A fitted model's guesses for real and hypothetical materials:

With ML-r²SCAN, we obtain for the (1 1 -1) facet of monoclinic DyNbO4 (space group P21/c, no. 14) (remark: 4f levels left out) an ionization energy of 7.19 eV. Calculations on the (0 1 0) facet of monoclinic Sr4As2O (space group P21/m, no. 11) with ML-r2SCAN+rVV10 yield an ionization energy of 2.52 eV.